Surrogate-model predictions

With surrogate r2SCAN+rVV10, we obtain for hexagonal scandium monotelluride (10-11) covered by cubic cobalt (110) a work of separation of 2.8 J/m².